Estimates, from a fitted model

Table. ML-estimated direct band gap [eV].
EuTmAgSe3 = 1.69
Ge0.5In0.5S = 1.89
O6RhScSr3 = 3.42
CsSmTe2 (R-3m) = 2.36
Sr4Zn2GaSb3P2 = 0.71
Ga0.94B0.06N = 3.85
AlGaSb2 = 1.41
Sr3Ga2TeSe6S = 2.21
ZrIrIn0.03Sb0.97 = 1.83
Na2Zn2B12O21 = 6.45
Ta0.2P0.8NO (P2_1/c) = 4.53
SnHI = 2.18
PdSiS3 = 2.32
Ag2Sr0.6Pd0.4S2O8 = 2.80
Ag2SiS3 = 2.91
K3Sm3Ni2Te6S2 = 0.78